ML estimates (not simulated directly).

Compound & Symmetry & Functional & Hole density of states mass [m_e] \\
\hline
Ga$_4$CO$_4$ & Cmc2$_1$, orthorhombic & ML-r2SCAN & 11 \\
C$_{10}$H$_{10}$F$_2$N$_2$OS & P-1, triclinic & ML-r²SCAN+rVV10 & 9 \\
Rb$_6$Be$_2$O$_5$ & C2/m, monoclinic & ML-r2SCAN & 13 \\
Mg$_2$Ga$_2$O$_5$ & C2/m, monoclinic & ML-r2SCAN & 5 \\
Ag$_2$CdCl$_3$F & Immm, orthorhombic & ML-r²SCAN+rVV10 & 4 \\
HgCr$_2$S$_7$ & Fmmm, orthorhombic & ML-r²SCAN+rVV10 & 3.0 \\
FeSeS & Pmn21 & ML-r2SCAN & 1.3 \\
RbBa$_4$CuO$_4$(CO$_3$)$_2$ & P-1, triclinic & ML-r2SCAN & 6 \\
Cu$_7$Re$_6$Sb$_3$Te$_6$S$_{11}$ & C2/c, monoclinic & ML-r2SCAN & 1.8 \\
BaCa5Sb4 & C2/m & ML-r²SCAN+rVV10 & 0.7 \\
MgBe$_3$Cl$_8$ & R-3m, rhombohedral & ML-r²SCAN+U+rVV10 & 7 \\
CeRhS3 & Pnma & ML-r2SCAN & 8 \\